Approximate values from a learned model for materials that may not exist

With ML-r2SCAN, we obtain for MoAlNb₂ (I4/mmm, tetragonal) a plasma frequency of 4.62 eV. Calculations on BaHfZnPd₃Rh (Pmn2₁, orthorhombic) with ML-r2SCAN yield a plasma frequency of 3.12 eV. Calculations on Ti₃Os (Immm, orthorhombic) with ML-r2SCAN yield a plasma frequency of 4.01 eV. Calculations on YZr₃In (R3m, rhombohedral) with ML-r2SCAN yield a plasma frequency of 2.66 eV. With ML-r2SCAN, we obtain for Ti₂₅Mn₂In₃N₂₅ (Fd3̄m, cubic) a plasma frequency of 2.60 eV. Calculations on Zr₈Pd₃Cu (P4/mmm, tetragonal) with ML-r2SCAN yield a plasma frequency of 3.73 eV. Calculations on Mn8As (Fmmm) with ML-r2SCAN yield a plasma frequency of 3.13 eV. Calculations on HfZrZn₅Fe₆TcAu (I4̄m2, tetragonal) with ML-r2SCAN yield a plasma frequency of 2.77 eV.